Estimates from a network trained on simulations for known or invented materials.

1. MoH16C12N6O5 (No. 140): ML-r2SCAN+rVV10 formation energy per atom -0.30 eV per atom
2. ZnO(10-10) contacted by ScCu: ML-r²SCAN interfacial energy -4.46 J/m^2